Estimated by a model fitted to DFT

When P-421c Pd4S(110) on Fm-3m SrF2(111) is calculated with surrogate r2SCAN+rVV10 (remark: this method failed a lab check: work of separation), the work of separation is 0.63 J/m².
We ran surrogate r2SCAN+rVV10 on ErAs(100) (Fm-3m) deposited on PtTe2(0001) (P-3m1) and found that its work of separation is 0.6 J/m².
When Pt3Te4(0001) (R-3m) deposited on Nb4O5(201) (P4_2/nmc) is calculated with surrogate r2SCAN+rVV10, the work of separation is 1.15 J/m².
When BeS(110) (F-43m) deposited on Sr2Ge(100) (Pnma) is calculated with surrogate r2SCAN+rVV10, the work of separation is 0.6 J/m².
We ran surrogate r2SCAN+rVV10 on TaB(001) (Cmcm) deposited on Co(10-10) (P6_3/mmc) and found that its work of separation is 4.18 J/m².
When NbAs(001) (I4_1md) deposited on SiC2N4(100) (Pn-3m) is calculated with surrogate r2SCAN+rVV10 (remark: this method failed a lab check: work of separation), the work of separation is 2.67 J/m².
When MoTe2(001) (P2_1/m) deposited on Sm(0001) (P6_3/mmc) is calculated with surrogate r2SCAN+rVV10, the work of separation is 1.93 J/m².
We ran surrogate r2SCAN+rVV10 on Hf3Te2(001) (I4/mmm) deposited on Cu3TaS4(100) (P-43m) (remark: this method failed a lab check: work of separation) and found that its work of separation is 0.68 J/m².
We ran surrogate r2SCAN+rVV10 on BiCuS2(001) (Pnma) deposited on InP(100) (F-43m) and found that its work of separation is 0.74 J/m².
When CuZn(110)/Mo-terminated SrMoO3(001) is calculated with surrogate r2SCAN+rVV10 (remark: this method has passed no lab check, and failed one on pairs that react), the work of separation is 1.58 J/m².
When MoC(11-20) (P-6m2) deposited on ScNi2(110) (Fd-3m) is calculated with surrogate r2SCAN+rVV10, the work of separation is 4.5 J/m².
When Nb(100) (Im-3m) deposited on VRh3(111) (Pm-3m) is calculated with surrogate r2SCAN+rVV10, the work of separation is 4.66 J/m².
We ran surrogate r2SCAN+rVV10 on Ti5Al2C3(0001) (R-3m) deposited on TaN(10-11) (P-6m2) and found that its work of separation is 4.11 J/m².
We ran surrogate r2SCAN+rVV10 on Cmc21 ZrGeTe4(010) on P21/c Pb2O3(100) and found that its work of separation is 0.42 J/m².
We ran surrogate r2SCAN+rVV10 on Lu(10-10) (P6_3/mmc) deposited on BaGeO3(001) (P2_12_12_1) (remark: this method failed a lab check: work of separation) and found that its work of separation is 1.53 J/m².
We ran surrogate r2SCAN+rVV10 on Ti6Ge5(010) (Ibam) deposited on LiBr(100) (Fm-3m) (remark: this method failed a lab check: work of separation) and found that its work of separation is 0.52 J/m².
When ScB2(11-20) (P6/mmm) deposited on TaB2(10-11) (P6/mmm) is calculated with surrogate r2SCAN+rVV10, the work of separation is 2.97 J/m².
We ran surrogate r2SCAN+rVV10 on W(110) (Im-3m) deposited on Si2CN4(100) (Aea2) (remark: this method failed a lab check: work of separation) and found that its work of separation is 2.26 J/m².
When P63/mmc Zr(10-10) on R-3m KErTe2(10-11) is calculated with surrogate r2SCAN+rVV10 (remark: this method failed a lab check: work of separation), the work of separation is 1.21 J/m².
We ran surrogate r2SCAN+rVV10 on As2S3(010) (P2_1/c) deposited on SrHfO3(001) (Pnma) and found that its work of separation is 0.59 J/m².
When Ga(111) (Cmce) deposited on NiAl(110) (Pm-3m) is calculated with surrogate r2SCAN+rVV10, the work of separation is 2.29 J/m².
When Ta5Si3(110) (I4/mcm) deposited on Al(111) (Fm-3m) is calculated with surrogate r2SCAN+rVV10, the work of separation is 3.51 J/m².
We ran surrogate r2SCAN+rVV10 on P63/mmc Nb2AlC(10-10) on Im-3m Li(110) and found that its work of separation is 1.6 J/m².
When Y2C3(100) (I-43d) deposited on Pt(100) (Fm-3m) is calculated with surrogate r2SCAN+rVV10, the work of separation is 4.01 J/m².
When RuIn3(001) (P4_2/mnm) deposited on BaS3(001) (P-42_1m) is calculated with surrogate r2SCAN+rVV10, the work of separation is 1.29 J/m².
We ran surrogate r2SCAN+rVV10 on Ni(110) (Fm-3m) deposited on SiO2(100) (P4_12_12) (remark: this method failed a lab check: work of separation) and found that its work of separation is 2.54 J/m².
We ran surrogate r2SCAN+rVV10 on Fd-3m HfMo2(110) on Cc Cu2SnS3(010) (remark: this method failed a lab check: work of separation) and found that its work of separation is 3.64 J/m².
When Cu2SiS3(010) (Cc) deposited on Sr3BiN(110) (Pm-3m) is calculated with surrogate r2SCAN+rVV10, the work of separation is 1.17 J/m².
When Pa-3 PtP2(110) on Pnma PbBi2S4(001) is calculated with surrogate r2SCAN+rVV10, the work of separation is 1.27 J/m².
We ran surrogate r2SCAN+rVV10 on ZrGe2(010) (Cmcm) deposited on KLuS2(10-11) (R-3m) (remark: this method failed a lab check: work of separation) and found that its work of separation is 0.55 J/m².
We ran surrogate r2SCAN+rVV10 on RuAl(110) (Pm-3m) deposited on Ti5Al2C3(0001) (R-3m) and found that its work of separation is 5.01 J/m².
We ran surrogate r2SCAN+rVV10 on Al3Sc(111)/YAlO3(100) (remark: this method failed a lab check: a work of adhesion's change between two substrates) and found that its work of separation is 1.47 J/m².